ML estimates for real and hypothetical materials

Compound & Symmetry & Functional & Predicted E_gap [eV] \\
\hline
monoclinic GeBr2F10 & P2_1/c, #14 & ML-hybrid DFT (HSE06) & 5.0 \\
Cr2BiO6 & Pbcn & ML-hybrid DFT (HSE06) & 0.3 \\